ML estimates for possibly hypothetical materials (not calculations)

ML-r2SCAN+U predicts that AgCr3O9 (space group C2221) has an estimated Eg of 0.19 eV.

ML-DFT (r2SCAN) predicts that CsBiF6 (space group R-3) has a total (electronic + ionic) dielectric constant of 5.33.

ML-hybrid DFT (HSE06) gives N₁₂H₈O₃ (space group P1̄, no. 2) an estimated Eg of 4.28 eV.

ML-DFT (r2SCAN) gives the (116) surface of CaHfV2O8 (space group I-4m2) a surface energy per unit area of 0.80 J m⁻².

ML-DFT (r2SCAN) gives amorphous Fe83B12Ti5 (remark: a learned potential made the glass) a mass per unit volume of 7.30 g/cm3.

ML-DFT (r2SCAN) predicts that La2Lu6Ni (space group I4/mmm) has a formation energy from the elements of -0.05 eV per atom.

ML-DFT (r2SCAN) gives the (001) surface of NdSiSb3 (space group P21/c) (from the bulk band edges) (remark: 4f levels left out) an ionisation energy of 4.66 eV.

ML-r2SCAN+rVV10 with HSE06 band edges predicts that the fcc platinum(100)/tetragonal lead chlorofluoride (001) interface (remark: this method failed a lab check) has an n-type Schottky barrier height of 1.51 eV.

ML-hybrid DFT (HSE06) predicts that ZrFeF₇ (space group Cmc2₁, no. 36) has an estimated Eg of 5.35 eV.

ML-DFT (PBEsol) predicts that NbTiN (space group P4/mmm, no. 123) has a shear modulus of 93 GPa.

ML-DFT (r2SCAN) gives a-Ba₀.₄₁Si₀.₃₇Te₀.₂₂ (remark: a learned potential made the glass) a low-frequency dielectric constant of 16.5.

ML-DFT (r2SCAN) gives crystalline N₃Zr/a-Al₂O₃ (remark: a learned potential made the glass) a work of separation W_sep without relaxation of 1.75 J m⁻².

ML-DFT (r2SCAN) gives AuSrF₄ (space group I4/mcm, no. 140) a CBM effective mass of 28 m0.

ML-DFT (r2SCAN) gives SnCo₃ZrCa₃ (space group P6̄m2, no. 187) a bulk modulus B of 54 GPa.

ML-DFT (r2SCAN) predicts that Ni₁₂YCeCl₂O₁₆ (space group Fm3̄m, no. 225) has a ħω_p of 0.93 eV.

ML-DFT (r2SCAN) gives a neutral vacancy on the S sublattice (VS) in YPdCuS₆ (space group P4₂nm, no. 102) (S-rich conditions) a formation energy E_f of 0.38 eV.

ML-r2SCAN+rVV10, without spin-orbit coupling, over all directions gives MgSb₂Te₄ (space group R3̄m, no. 166) a CBM effective mass of 0.218 m0.

ML-DFT (r2SCAN) gives MgHfZr4N6 (space group P-3m1) a shear modulus of 161 GPa.

ML-hybrid DFT (HSE06) predicts that PdTl₂Br₆Cl₂ (space group P3̄, no. 147) has an estimated Eg of 1.79 eV.

ML-hybrid DFT (HSE06) predicts that C₂₈H₃₆O₂Se₄Hf₂ (space group P1̄, no. 2) has an estimated Eg of 3.58 eV.

ML-r2SCAN+rVV10 predicts that ordered MgBeTe₀.₅Se₁.₅(101) surface (space group C2, no. 5) (from the bulk band edges) has an ionisation energy of 6.10 eV.

ML-r2SCAN+U gives CoCO3 (space group R-3c) an αV/3 at 300 K of 9.7 ×10⁻⁶ K⁻¹.

ML-DFT (r2SCAN) gives Ta₃AlO₉ (space group C2/c, no. 15) a shear modulus of 24.9 GPa.

ML-DFT (r2SCAN) gives Ni₂MgY₂(210) surface (space group P4/mbm, no. 127) a work function of 3.38 eV.